Formula	Symmetry	Method	Result
TlCu(ReO4)(OH)	P21/c	ML-r2SCAN+rVV10 and HSE06	optical dielectric constant 4.12
KNpH2Br4Cl4	P-1	ML-r2SCAN+rVV10 and HSE06	optical dielectric constant 3.11
La4Ta3SbO16	P21	ML-r2SCAN	high-frequency dielectric constant ε_∞ (r2SCAN) 4.37
BaCaYTaO6	R3	ML-r2SCAN	high-frequency dielectric constant ε_∞ (r2SCAN) 4.10
Rb12MgCdS8	P4bm	ML-r2SCAN	high-frequency dielectric constant ε_∞ (r2SCAN) 3.22
Sr2AlZn2InO7	P-1	ML-r2SCAN	high-frequency dielectric constant ε_∞ (r2SCAN) 3.52
Rb2KFeF6	Immm	ML-HSE06	optical dielectric constant 2.09
Sr3Ca3Cd4O10	P1	ML-r2SCAN	optical dielectric constant 4.22
BaCd4S5	R3m	ML-r2SCAN	high-frequency dielectric constant ε_∞ (r2SCAN) 5.28
K3ZnB5O10	P21/c	ML-r2SCANh	optical dielectric constant 2.34
HgAl2Te3Se	Aem2	ML-r2SCAN and r2SCAN+rVV10	optical dielectric constant 7.63
Hf(BH4)4	P4332	ML-HSE06	optical dielectric constant 2.52
CsUMnCoO5	P-1	ML-r2SCAN	high-frequency dielectric constant ε_∞ (r2SCAN) 4.45
MnGa3Sb2Te2	P-4m2	ML-HSEsol	optical dielectric constant 11.0
Be2Al3Cd2Ga5O16	P-1	ML-HSE06	optical dielectric constant 3.34
Ba4SnPbW2O12	Cm	ML-HSE06	optical dielectric constant 4.93
CaLa2CoO6	R-3	ML-HSE06, on the structure from r2SCAN+U	optical dielectric constant 5.09
YWO4	Cmmm	ML-HSE06	optical dielectric constant 4.67
Si2Sn2Se3S3	Cc	ML-HSE06	optical dielectric constant 6.87
CaLaO3	P21/c	ML-HSE06	optical dielectric constant 3.75
Rb2HgTe2	Ibam	ML-HSE06	optical dielectric constant 4.92
NaCa6MnGa2P7	P4/nmm	ML-r2SCAN and HSE06	optical dielectric constant 7.78
Ga5Bi5Te3As6S3	R3	ML-HSE06	optical dielectric constant 12.8
La3B2RuO9	P1	ML-r2SCAN and HSE06	optical dielectric constant 4.05
NaGeB6	F-43m	ML-HSE06, on the structure from r2SCAN	HSE06 electronic dielectric constant 7.17
AlBiTe3	Cc	ML-r2SCAN and r2SCAN+rVV10	optical dielectric constant 11.3
CaHAsO4·H2O	Pbcn	ML-HSE06	optical dielectric constant 2.54
Hf3Mg8ZnN10	Pmmn	ML-r2SCAN	optical dielectric constant 6.25
CdZnSi2P4	I-4	ML-r2SCAN	optical dielectric constant 9.5
Ga2Se2Te	C2/m	ML-r2SCAN	optical dielectric constant 7.32
MgYAgF6	P3	ML-r2SCAN	optical dielectric constant 2.46
KNbO3	R3c	ML-HSE06	optical dielectric constant 4.36